Surrogate-model predictions for materials that may not exist.

When glassy Se$_{0.53}$Zr$_{0.47}$ is calculated with ML-r²SCAN+rVV10 (remark: a learned potential made the glass), the mass density ρ$_{m}$ is 5.87 g/cm³.
When glassy Te$_{0.51}$Ge$_{0.27}$Si$_{0.22}$ is calculated with ML-r²SCAN+rVV10 (remark: a learned potential made the glass), the mass density ρ$_{m}$ is 4.80 g/cm³.
When glassy InGaAlO$_{x}$ (In:Ga:Al = 70:22:8) is calculated with ML-r²SCAN+rVV10 (remark: a learned potential made the glass), the mass density ρ$_{m}$ is 6.31 g/cm³.
When glassy Nb$_{0.7}$Sn$_{0.23}$Te$_{0.07}$O$_{x}$ is calculated with ML-r²SCAN+rVV10 (remark: a learned potential made the glass), the mass density ρ$_{m}$ is 4.79 g/cm³.
We ran ML-r²SCAN+rVV10 on glassy In$_{0.69}$Sn$_{0.22}$Ti$_{0.09}$O$_{x}$ (remark: a learned potential made the glass) and found that its mass density ρ$_{m}$ is 6.60 g/cm³.
We ran ML-r²SCAN on a-Fe$_{0.61}$Zr$_{0.34}$W$_{0.05}$ (remark: a learned potential made the glass) and found that its mass density ρ$_{m}$ is 7.83 g/cm³.
We ran ML-r²SCAN+rVV10 on glassy aluminum lanthanum silicon calcium oxynitride (Al$_{0.34}$La$_{0.34}$Si$_{0.19}$Ca$_{0.13}$O$_{1.17}$N$_{0.24}$) (remark: a learned potential made the glass) and found that its mass density ρ$_{m}$ is 4.36 g/cm³.
When glassy Ti$_{0.34}$Ga$_{0.27}$In$_{0.23}$Si$_{0.16}$O$_{x}$ is calculated with ML-r²SCAN+rVV10 (remark: a learned potential made the glass), the mass density ρ$_{m}$ is 4.63 g/cm³.